Machine-learning estimates, not calculations

formula; symmetry; case; theory; result
ferroelectric orthorhombic hafnium oxide; -; Ta_Hf-Fe_Hf associate; ML-hybrid DFT (HSE06); binding energy (Fermi level at the host's own trapped hole's level, positive if bound) -0.1 eV
4H-silicon carbide; -; K_C-F_C associate; ML-estimated hybrid DFT (HSE06); binding energy ((F_C-K_C)³⁺ from F_C²⁺ + K_C⁺, positive if bound) 2.06 eV
monoclinic gallium oxide; -; Na_Ga-Ge_Ga associate; estimated hybrid DFT (HSE06); binding energy ((Ge_Ga-Na_Ga)⁻ from Ge_Ga⁺ + Na_Ga²⁻, positive if bound) 0.97 eV
diamond cubic Si; Fd-3m; Mo on Si's site next to interstitial Cr; surrogate hybrid DFT (HSE06); binding energy (E_F at the VBM, positive if bound) -0.26 eV
corundum (alumina); -; La_Al-Ga_Al associate; surrogate hybrid DFT (HSE06); binding energy ((Ga_Al-La_Al)²⁻ from Ga_Al²⁻ + La_Al⁰, positive if bound) 0.45 eV
α-quartz SiO2; P3221; Li on Si's site next to Sn on Si's site; estimated hybrid DFT (HSE06); binding energy (neutral pair from neutral constituents, positive if bound) 1.13 eV